Surrogate-model predictions

gallium nitride, barium–carbon defect pair (Ba_Ga–C_Ga)
functional: estimated hybrid DFT (HSE06)
binding energy (positive if they attract) (Fermi level at mid-gap): 1.59 eV

4H-SiC (P63mc), vacancy of C next to interstitial Co
functional: estimated hybrid DFT (HSE06)
binding energy (positive if they attract) (Fermi level at the conduction band's bottom): 2.84 eV